Task: estimate the ML model of the study of adsorption in HSE06+D4 (starting from r²SCAN's structures) result for the ordered AlAs0.75P0.25 (100) surface [P-43m].
Answer: HSE06-D4 Ead of O -0.32 eV

Task: estimate the ML model of the study of adsorption in HSE06 (starting from r²SCAN+rVV10's structures) result for the BaNbS3 (100) surface [Pm-3m].
Answer: E_ads(H) from HSE06 0.26 eV

Q: What does an ML model of the study of adsorption in HSE06+D4 (starting from r²SCAN's structures) give for the (110) surface of LiFe4N4 [I4/m]?
A: The HSE06-D4 Ead of H is -0.61 eV.

Q: What does ML-RPBE give for the Y3Mn2GaSiPt3 (20-21) surface [P-6m2]?
A: The energy of carbon adsorption with the revised Perdew–Burke–Ernzerhof (RPBE) functional is 2.13 eV.

Q: What does ML-r2SCAN give for the Ni3BaO (100) surface [Pm-3m]?
A: The energy of carbon adsorption with the regularized-restored SCAN (r²SCAN) functional is 1.86 eV.

Q: What does ML-RPBE give for the YHf2N3 (10-12) surface [P-3m1]?
A: The energy of hydrogen adsorption with the revised Perdew–Burke–Ernzerhof (RPBE) functional is -0.44 eV.

Task: estimate the ML-r2SCAN result for the NiNbB2 (001) surface [Amm2].
Answer: E_ads of OH (r2SCAN) -1.19 eV

Task: estimate the ML-r2SCAN result for the MgTiInRh2 (120) surface [Pmn21].
Answer: E_ads of H2O (r2SCAN) -0.86 eV